Provenance: each value below was estimated by a machine-learned model emulating the named method, and none was calculated or measured. Some random noise has been added.

According to ML-estimated r2SCAN, the relaxed adhesion energy (work per area to split the interface, minimized over which surface keeps the impurity) for RuAl(110) on W-ended WC(0001) (tungsten carbide structure) with Cl at an areal density of 13.0 nm^-2 where the two meet (remark: not checked against measurements) equals 1.12 J/m².
The relaxed work of separation (cost per unit area of detaching the film, with the impurity on the more favourable face) for Ir(001) deposited over C at a coverage of 1/2 ML on Na2O(111) (antifluorite structure) (remark: this method failed a lab check: a work of adhesion's change between two substrates), according to ML-estimated r2SCAN+rVV10, is 1.5 J/m².
Using ML-estimated r2SCAN, we find that the separation energy per unit area (after relaxation, impurity kept on the side that minimizes the energy) for an interface holding O at a dose of 2.9e14 cm^-2 between Au(111) and NaF(001) (rock salt structure) (remark: not checked against measurements) is about 0.1 J/m2.
If ML-estimated r2SCAN is used for the Mo(110)/ZrN(110) (rock salt structure) stack with Mn at 0.92 monolayer coverage between the layers (remark: not checked against measurements), the resulting relaxed interfacial work of separation is 4.38 J/m2.
Our ML-estimated r2SCAN+rVV10 estimate of the film-substrate work of separation (including relaxation, with the impurity remaining on the surface where it is more stable) for the Cr(110)/TiSi-ended Mn5Si3-type Ti5Si3(10-11) boundary decorated with 1.2e15 atoms/cm² of Mn (remark: this method has passed no lab check, and failed one on pairs that react) is 4.2 J/m2.
For reference, the ML-estimated r2SCAN relaxed work of separation (impurity left on the energetically preferred surface) for the Au(111)-on-BaSO4(100) (baryte structure) interface carrying 7.8e14 atoms/cm² of Al (remark: not checked against measurements) is 0.6 J/m2.
The interfacial work of separation (both surfaces relaxed, impurity retained by the one that binds it more strongly) obtained with ML-estimated r2SCAN+rVV10 for CuAu(101) bonded to rock salt-type NaF(001) with H at a coverage of 1/2 ML in between (remark: this method failed a lab check: a work of adhesion's change between two substrates) is 0.5 J/m².
